Predictions of a model fitted to DFT (not first-principles results)

Formula & Symmetry & System & Theory & Remark & Ionization potential [eV] \\
\hline
Eu2O3 & P-3m1 & (10-12) surface, from the bulk band edges & ML-HSE06 hybrid DFT & - & 5.8 \\
Zn(OH)F & P2₁/c & (111̄) slab, from the bulk band edges & ML-HSE06 hybrid DFT & - & 8.2 \\
Rb₄HgF₇ & C2/m & (112) slab, from the bulk band edges & ML-r2SCAN+rVV10 & - & 6.0 \\
RuNO₃Cl·3H₂O & P1̄ & (001) slab, from the bulk band edges & ML-HSE06 hybrid DFT & - & 6.9 \\
AgGa2AsTe2 & I-4m2 & (116) surface, from the bulk band edges & ML-r2SCAN+rVV10 & - & 4.9 \\
Mg₂HfO₄ & Fd3̄m & (311) slab, from the bulk band edges & ML-r2SCAN meta-GGA & - & 6.6 \\
Ag₂CdSiSe₄ & I4̄ & (110) slab, from the bulk band edges & ML-r2SCAN meta-GGA & - & 5.9 \\
BaCoSi₂P₃ & P2₁/m & (102̄) slab, from the bulk band edges & ML-HSE06 hybrid DFT & - & 4.2 \\
Ca7Sn(BO3)6 & R-3 & (12-32) surface, from the bulk band edges & ML-r2SCAN meta-GGA & - & 6.2 \\
inverse spinel Cd₂SnO₄ & P4₁22 & (100) slab, from the bulk band edges & ML-HSE06 hybrid DFT & - & 6.8 \\
SrAgCuSiTe₄ & P3₁ & (101̄3) slab, from the bulk band edges & ML-r2SCAN meta-GGA & - & 4.9 \\
Tl₂Co₃F₈ & C2/m & (100) slab, from the bulk band edges & ML-r2SCAN+U & - & 5.1 \\
CsK₂Re₃O₁₂ & I4₁/a & (101) slab, from the bulk band edges & ML-HSE06 hybrid DFT & - & 8.0 \\
Ca2RbMoO6 & P21/c & (010) surface, from the bulk band edges & ML-HSE06 hybrid DFT & - & 6.4 \\
Yb₂(C₂O₄)(HPO₃)₂·4H₂O & P1̄ & (011̄) slab, from the bulk band edges & ML-r2SCAN meta-GGA & - & 7.4 \\
Ta₄Al₂Si₃N₁₀ & P6₃/mmc & (101̄1) slab, from the bulk band edges & ML-HSE06 hybrid DFT & - & 4.5 \\
Ho₂HgO₄ & C2/m & (010) slab, from the bulk band edges & ML-HSE06 hybrid DFT & 4f levels left out & 6.5 \\
Rb₂PtO₂ & Immm & (017) slab, from the bulk band edges & ML-r2SCAN meta-GGA & - & 2.7 \\
Sr₂CrTaO₆ & P2₁/c & (010) slab, from the bulk band edges & ML-HSE06 hybrid DFT & - & 6.7 \\
Ca₂CoO₃F & P4/nmm & (101) slab, from the bulk band edges & ML-HSE06 hybrid DFT & - & 5.6 \\
CuBe2BS4 & P-42m & (100) surface, from the bulk band edges & ML-HSE06 hybrid DFT & - & 6.1 \\
BaTaSbO₆ & P312 & (0001) slab, from the bulk band edges & ML-HSE06 hybrid DFT & - & 5.5 \\
Sc₃MoO₆ & R3̄ & (101̄1) slab, from the bulk band edges & ML-r2SCAN+U & - & 4.8 \\
FeP & F-43m & (110) surface, from the bulk band edges & ML-r2SCAN meta-GGA & - & 5.3 \\
K₂PtP₆ & Fm3̄m & (110) slab, from the bulk band edges & ML-r2SCAN meta-GGA & - & 4.2 \\
Ag₈InAl₇O₁₆ & P1 & (001) slab, from the bulk band edges & ML-r2SCAN meta-GGA & - & 5.8 \\
Mg3Ag2O7 & Cmc21 & (110) surface, from the bulk band edges & ML-r2SCAN+U & - & 6.4 \\
C₁₀H₉BrO₃ & P2₁ & (302̄) slab, from the bulk band edges & ML-r2SCAN+U & - & 5.9 \\
CsC₂Cl₇O₆ & P1̄ & (100) slab, from the bulk band edges & ML-HSE06 hybrid DFT & - & 7.8 \\
Na₂VO₂F₃ & Pnma & (010) slab, from the bulk band edges & ML-r2SCAN meta-GGA & - & 6.9 \\
Li4ZrF8 & Pnma & (100) surface, from the bulk band edges & ML-r2SCAN meta-GGA & - & 9.1 \\
Mn₃ZnTe₂C₂O₁₄ & R3̄ & (0001) slab, from the bulk band edges & ML-HSE06 hybrid DFT & - & 7.4 \\